Estimated by a model fitted to DFT

hexagonal Zr3Al3C5(0001)/cubic Fe3Si(111)
functional: surrogate r2SCAN+rVV10
work of interfacial separation: 3.22 J/m^2

W(110) on LaOCl(001) (matlockite structure)
functional: surrogate r2SCAN+rVV10
remark: this method failed a lab check: a work of adhesion's change between two substrates
work of separation (WoS): 0.65 J/m^2